Compound  Space group  System  Functional  Remark  (0/1-) thermodynamic transition level above the valence band edge [eV]
La2O3  P-3m1  point defect N_{O}  ML-PBE0  further charges may be stable  2.50
Ag2CdGeTe2Se2  C2  point defect V_{Cd}  ML-r2SCAN+rVV10 with HSE06 band edges  further charges may be stable  0.10
SrGa2S4  P21/c  point defect N_{S}  ML-HSE06  further charges may be stable  1.08
BiGaTeO6  P312  point defect Al_{O}  ML-r2SCAN with HSE06 band edges  further charges may be stable  2.25
AgGaGeS4  I-4  point defect Sb_{Ge}  ML-HSE06  further charges may be stable  1.78
Sr2SeF2  I4/mmm  point defect F_{Se}  ML-HSE06  further charges may be stable  3.61
Cu2CdGeTe2Se2  Fmm2  point defect N_{Se}  ML-HSE06  further charges may be stable  0.04
Sr2CuHgF8  Immm  point defect O_{F}  ML-HSE06  further charges may be stable  2.70
Ca2GeS4  P21  point defect N_{S}  ML-r2SCAN with HSE06 band edges  further charges may be stable  0.94
GaSi2As3  C2/m  I on As's site  ML-r2SCAN+rVV10 with HSE06 band edges  further charges may be stable  1.38
SiAs2  Pbam  point defect S_{As}  ML-DD-RSH-CAM  further charges may be stable  1.47
RaAu2S2  I41/amd  point defect V_{Ra}  ML-HSE06  further charges may be stable  0.09
SrIn2P2  P63/mmc  point defect C_{P}  ML-r2SCAN+rVV10 with HSE06 band edges  further charges may be stable  0.00
BeSnP2  I-42d  point defect Sn_{P}  ML-r2SCAN with HSE06 band edges  further charges may be stable  0.88
AgZn2GaO4  I-42m  point defect Li_{Zn}  ML-HSE06  further charges may be stable  0.58
InAlTe3  Cc  point defect Mg_{In}  ML-r2SCAN+rVV10 with HSE06 band edges  further charges may be stable  0.13
Th2Se5  Pbcn  N on Se's site  ML-DD-RSH-CAM  further charges may be stable  0.00
Sb2S3  C2/m  Sn on Sb's site  ML-HSE06  further charges may be stable  0.50
ordered Zn0.5Cd0.5Te0.75Se0.25  C2  point defect V_{Se}  ML-r2SCAN+rVV10 with HSE06 band edges  further charges may be stable  1.64
SrLi4Al2GaP5  P1  interstitial P  ML-r2SCAN with HSE06 band edges  further charges may be stable  1.16
Be2Ge2AsP3  C2  Ta on Ge's site  ML-HSE06  further charges may be stable  1.27
Rb3Al2N3  P21/m  Rb vacancy  ML-HSE06  further charges may be stable  0.47
Sr3WO6  R-3  point defect H_{i}  ML-DD-RSH-CAM  further charges may be stable  5.52
HgBeSe2  Pna21  point defect Ni_{Hg}  ML-r2SCAN with HSE06 band edges  further charges may be stable  1.55
WMoS4  Cmm2  interstitial Mo  ML-HSE06  further charges may be stable  1.27
La2SiO5  C2/c  point defect C_{O}  ML-r2SCAN with HSE06 band edges  further charges may be stable  3.43
TlGaGeS3  P21/m  S on Ga's site  ML-HSE06  further charges may be stable  0.08
ZnAl10O16  R3m  point defect In_{Zn}  ML-r2SCAN with HSE06 band edges  further charges may be stable  6.08
ErYO2(SeO4)  I41cd  point defect O_{i}  ML-DD-RSH-CAM  further charges may be stable; 4f levels left out  3.70
SiS2  I-42d  point defect N_{S}  ML-HSE06  further charges may be stable  1.02
AgCuZnSnTe4  I-4  point defect Cr_{Sn}  ML-HSE06  further charges may be stable  0.19
LaBi3Se6  P21/m  point defect C_{Bi}  ML-r2SCAN+rVV10 with HSE06 band edges  further charges may be stable  0.35